Formula, Space group, Case, Method, Result
orthorhombic MgV4O10, "Pmm2, orthorhombic", -, ML-r2SCAN+U, hole mass 9.6 m_0
monoclinic Ba2Cu2ZrSe5, "C2/m, monoclinic", 300 K, ML-r2SCAN+rVV10, isotopically pure lattice thermal conductivity 1.53 W/m-K